Au4Hf [Pnma] by ML-r2SCAN meta-GGA -> average linear thermal expansion coefficient at 300 K 14.1 ppm/°C
GaCr3Tc3Ge [Ia-3] by ML-r²SCAN, quasi-harmonic to first order -> mean linear thermal expansion coefficient at 300 K from r2SCAN 9.2 ppm/°C
AlScTe3Cl [P-3m1] by ML-r²SCAN, quasi-harmonic to first order -> mean linear thermal expansion coefficient at 300 K from r2SCAN 15.7 ppm/°C
TaP [I4_1md] by ML-r2SCAN meta-GGA -> average linear thermal expansion coefficient at 300 K 5.0 ppm/°C
Rh3LaS3O3 [C2/m] by ML-r2SCAN meta-GGA -> average linear thermal expansion coefficient at 300 K 6.6 ppm/°C
La7Co8Ni2B7Rh15 [P4/mmm] by ML-r²SCAN, quasi-harmonic to first order -> mean linear thermal expansion coefficient at 300 K from r2SCAN 10.2 ppm/°C
AuCuV2Al3K [Cmcm] by ML-r2SCAN meta-GGA -> average linear thermal expansion coefficient at 300 K 16.0 ppm/°C
Ti2YO3 [P-3m1] by ML-r²SCAN, quasi-harmonic to first order -> mean linear thermal expansion coefficient at 300 K from r2SCAN 7.9 ppm/°C
SrRh5Hf2B [Cm] by ML-r²SCAN, quasi-harmonic to first order -> mean linear thermal expansion coefficient at 300 K from r2SCAN 8.8 ppm/°C
Au3Ag5 [I-4m2] by ML-r²SCAN, quasi-harmonic to first order -> mean linear thermal expansion coefficient at 300 K from r2SCAN 19.3 ppm/°C
Cu2ScGe2 [I4/mmm] by ML-r²SCAN, quasi-harmonic to first order -> mean linear thermal expansion coefficient at 300 K from r2SCAN 14.5 ppm/°C
Cr2Sc2MgC3 [Pmm2] by ML-r²SCAN, quasi-harmonic to first order -> mean linear thermal expansion coefficient at 300 K from r2SCAN 8.0 ppm/°C
W3SiSe8 [P-6m2] by ML-r²SCAN+rVV10 -> average linear thermal expansion coefficient at 300 K 8.0 ppm/°C
In2Zn3N4 [R-3m] by ML-r²SCAN, quasi-harmonic to first order -> mean linear thermal expansion coefficient at 300 K from r2SCAN 10.3 ppm/°C
Ga2PdV [P-3m1] by ML-r²SCAN, quasi-harmonic to first order -> mean linear thermal expansion coefficient at 300 K from r2SCAN 13.4 ppm/°C
GdF3 [Fdd2] by ML-r2SCAN meta-GGA -> average linear thermal expansion coefficient at 300 K 13.3 ppm/°C